compound	space group	case	theory	remark	formation energy with the Fermi level at midgap [eV]
SbP3Se4S2	P3m1	Se on S's site, in the growth that favours it most	ML-r2SCAN+rVV10 with HSE06 band edges	further charges may be stable	-0.13